Machine-learning estimates, not calculations

When Ca migration by the interstitial mechanism in SiC [F-43m] (3C, charge +2) is calculated with ML-estimated DFT (r2SCAN), the migration barrier is 2.25 eV.
We ran surrogate hybrid DFT (HSE06) on interstitial Ti diffusion in zinc monosulfide [F-43m, No. 216] (zinc-blende, 4+ charge state) and found that its migration barrier is 1.92 eV.